None of the values below was calculated or measured; each is a machine-learned estimate of what the named method would yield. Some random noise has been added.

Estimated binding energy (positive if they attract) (between neutral defects) for the La–vacancy complex (La_Si–V_N) in sinoite (Si₂N₂O) (ML-HSE06): about 3.50 eV.
ML-r2SCAN puts the interfacial work of separation (both surfaces relaxed, impurity retained by the one that binds it more strongly) for a film of Rh(111) on corundum-type In₂O₃(0001) with Cr at a coverage of 1/2 ML at the interface (remark: not checked against measurements) at 3.19 J m-2.
Based on ML-r2SCAN, the relaxed film-substrate work of separation for NiAl(110) on Y-terminated YB₂(112̄1) with O at a coverage of 0.33 ML trapped beneath the film (remark: not checked against measurements) is estimated at 0.27 J m-2.
The ML-HSE06 functional places the pairing energy (> 0 is attractive) for neutral pair from neutral constituents for a vacancy of Zn next to Zr on Zn's site in zinc-blende ZnS (F-43m) at 4.43 eV.
In the case of an extra Mn atom between lattice sites added to a vacancy decorated with one Be on adjacent substitutional sites in diamond-cubic Ge (Fd-3m), the attachment energy (one extra neutral interstitial joining a neutral cluster, positive if bound) from ML-HSE06 is 3.12 eV.
The interfacial work of separation for Co(0001) on corundum-type In₂O₃(011̄2) with O at 3/4 monolayer coverage where the two meet (remark: this method failed a lab check: a work of adhesion's change between two substrates), according to ML-r2SCAN+rVV10, is about 0.69 J m-2.
